Calculated results with some random noise added

Task: estimate the approximate HSE06 result for the 1NN complex of a single As atom replacing Si with interstitial C in 4H-SiC (P63mc).
Answer: complex binding energy, As_Si(+1) + C_i(0) → As_Si–C_i(+1) 0.19 eV